Task: estimate the ML-r2SCANh result for iron selenide (Fe2Se3) in I41md, tetragonal.
Answer: total (electronic + ionic) dielectric constant 8.4

Task: estimate the ML-r²SCAN result for magnesium aluminum gallium oxide (MgAlGaO4) in P2/m, monoclinic.
Answer: total (electronic + ionic) dielectric constant 9.7

Task: estimate the ML-r2SCAN and r2SCAN+rVV10 result for rubidium copper niobium telluride (Rb2CuNbTe4) in Pmn21, orthorhombic.
Answer: total (electronic + ionic) dielectric constant 8.9

Q: What does ML-r²SCAN give for cadmium zinc selenide (Cd3ZnSe4) in I-42m, tetragonal?
A: The total (electronic + ionic) dielectric constant is 10.1.

Q: What does ML-r2SCAN and HSE06 give for strontium copper oxide (Sr4CuO5) in P4/mcc, tetragonal?
A: The total (electronic + ionic) dielectric constant is 13.9.

Task: estimate the ML-r2SCAN and r2SCAN+rVV10 result for Rb2RuBr2Cl4 in I4/mmm, tetragonal.
Answer: total (electronic + ionic) dielectric constant 6.7

Task: estimate the ML-r2SCAN and HSE06 result for Na2Cr3Hf4Si3O24 in P1, triclinic.
Answer: total (electronic + ionic) dielectric constant 9.8

Task: estimate the ML-r2SCAN and r2SCAN+rVV10 result for barium gallium oxide (BaGa2O2) in P21/c, monoclinic.
Answer: total (electronic + ionic) dielectric constant 17.1